All results below come from a machine-learned surrogate that estimates what the named method would give; none is a calculation or measurement. Some random noise has been added.

The bulk-to-interface transfer energy (dopant energy at the best interface site minus that in the semiconductor) that ML-DFT-r2SCAN assigns to Ge occupying one Si site sitting between the WNi4 (relaxed from COD 1523560) film and the Si (001) surface (remark: an idealized interface) is about 0.05 eV.
At the ML-DFT-r2SCAN level, the segregation energy per dopant atom for an interstitial F atom at the ZrB12/Si (110) interface (remark: an idealized interface) is -0.8 eV.
Method: ML-DFT-r2SCAN; property: segregation energy (best interface site versus semiconductor bulk, negative values favour pile-up); structure: YIr on Si (001) with one Cl atom in an interstitial position at the interface (remark: an idealized interface); value: -3.66 eV.
The predicted bulk-to-interface segregation energy for an interface between NiSb and Si (001) containing the Pt interstitial (remark: an idealized interface), using ML-DFT-r2SCAN, is -2.53 eV.
The energy of segregation (dopant at the optimal interface site minus dopant in the semiconductor) that ML-DFT-r2SCAN assigns to one Sn atom in place of a host Si atom at the interface between RuO2 and Si (110) (remark: an idealized interface) is -0.2 eV.
The ML-DFT-r2SCAN value of the energy of segregation (dopant at the optimal interface site minus dopant in the semiconductor) for a single vanadium interstitial at the junction of Eu and SiGe (001) (remark: an idealized interface) is -2.6 eV.
Note on In on a host lattice site at the interface that Si (111) forms with PtGe (remark: an idealized interface): interfacial segregation energy with ML-DFT-r2SCAN is about -1.4 eV.
